Estimates for ideal, clean interfaces

Task: estimate the ML-predicted r2SCAN+rVV10 result for a L12 CuAu₃ (100)/orthorhombic Ca₂SnO₄ (010) junction (remark: this method failed a lab check: work of separation).
Answer: interfacial work of separation 1.5 J m-2

Q: What does ML-predicted r2SCAN+rVV10 give for Pm-3m Ti3AlN(100) on C2/m CuAl(10-1)?
A: The interfacial work of separation is 2.8 J m-2.

Task: estimate the ML-predicted r2SCAN+rVV10 result for R-3c Zr3O(0001) on C2/m TaTe2(20-1).
Answer: interfacial work of separation 1.9 J m-2

Task: estimate the ML-predicted r2SCAN+rVV10 result for a bcc Li (110)/tetragonal MnIr (112) junction.
Answer: interfacial work of separation 2.7 J m-2

Q: What does ML-predicted r2SCAN+rVV10 give for a rhombohedral SrCN₂ (01-12)/trigonal BaMg₂Sb₂ (10-11) junction?
A: The interfacial work of separation is 0.7 J m-2.

Task: estimate the ML-predicted r2SCAN+rVV10 result for a L12 ScRh₃ (100)/cubic CaO (100) junction (remark: this method failed a lab check: work of separation).
Answer: interfacial work of separation 1.2 J m-2

Q: What does ML-predicted r2SCAN+rVV10 give for a cubic NiAl (110)/orthorhombic YGe₃ (010) junction?
A: The interfacial work of separation is 2.7 J m-2.

Q: What does ML-predicted r2SCAN+rVV10 give for the interface between Zr (0001) and N-ended TaN (11−21) (ε-TaN structure) (remark: this method has passed no lab check, and failed one on pairs that react)?
A: The interfacial work of separation is 4.5 J m-2.

Q: What does ML-predicted r2SCAN+rVV10 give for a cubic HfC (100)/trigonal HfSe₂ (0001) junction (remark: this method failed a lab check: work of separation)?
A: The interfacial work of separation is 0.7 J m-2.

Task: estimate the ML-predicted r2SCAN+rVV10 result for a CsCl-type PrHg (111)/rhombohedral Ti₈C₅ (0001) junction.
Answer: interfacial work of separation 2.7 J m-2

Q: What does ML-predicted r2SCAN+rVV10 give for Fm-3m MgO(100) on I-4 ZnAl2Te4(100)?
A: The interfacial work of separation is 0.2 J m-2.

Q: What does ML-predicted r2SCAN+rVV10 give for a face-centered cubic Ag (111)/ferroelectric orthorhombic ZrO₂ (110) junction (remark: this method failed a lab check: work of separation)?
A: The interfacial work of separation is 0.9 J m-2.